orthorhombic Co$_{2}$Si(001)/orthorhombic Ca$_{2}$Sn(100)
functional: ML-r²SCAN+rVV10
remark: this method failed a lab check
work of separation: 2.0 J/m²

tetragonal Cl$_{8}$Li$_{6}$Mg (#111)
functional: ML-r2SCAN
bulk modulus: 22 GPa

rhombohedral Cr$_{2}$O$_{7}$Pt$_{2}$ (#155)
functional: ML-r2SCAN
hole mass: 6 m_e

fcc Ag(111)/SnSe(100) (Pnma), lattice match 2
functional: ML-r²SCAN+rVV10
remark: this method failed a lab check
work of separation: 0.8 J/m²

La2MoO6 (Ccc2)
functional: ML-r²SCAN0
electronic permittivity: 3.7

trigonal FeMoNaO$_{5}$ (#156)
functional: ML-r²SCAN+U
shear modulus: 28 GPa

two-layer Zn$_{2}$In$_{2}$S$_{5}$
functional: ML-r²SCAN+rVV10
remark: this method failed a lab check
work of separation: 0.52 J/m²

tetragonal AgCd$_{2}$GaS$_{4}$ (#121), Mg$_\text{Ga}$
functional: ML-HSE06
remark: further charges may be stable
transition level above valence band (0/-1): 0.2 eV

Zn–Ga–W–O glass (39 at.% Zn, 6.6 at.% Ga, 1.4 at.% W and 53.1 at.% O)
functional: ML-r²SCAN+rVV10
remark: a learned potential made the glass
formation energy: -1.7 eV/atom

α2-Ti$_{3}$Al(0001) contact on rhombohedral ScBO$_{3}$(10-11)
functional: ML-r²SCAN+rVV10 with HSE06 band edges
remark: this method failed a lab check
electron barrier: 1.4 eV

orthorhombic AlLaS$_{3}$ (#33)
functional: ML-r2SCAN
static dielectric constant: 15

two-layer VTeI$_{2}$
functional: ML-r²SCAN+rVV10
remark: this method failed a lab check
work of separation: 0.25 J/m²

V$_{3}$Pd–Ga$_{2}$AsP(001) interface
functional: ML-r²SCAN with HSE06 band edges
remark: this method failed a lab check
electron barrier: 1.0 eV

tetragonal La$_{2}$O$_{12}$Te$_{3}$ (#113)
functional: ML-r²SCAN0
static dielectric constant: 10

Sr–Sc–Si–O glass (16.4 at.% Sr, 13.1 at.% Sc, 11.5 at.% Si and 59 at.% O)
functional: an ML model of a learned potential
density: 3.8 g/cm³

rhombohedral Ca$_{3}$La$_{3}$NRh$_{2}$ (#160)
functional: ML-PBEsol
formation energy: -0.6 eV/atom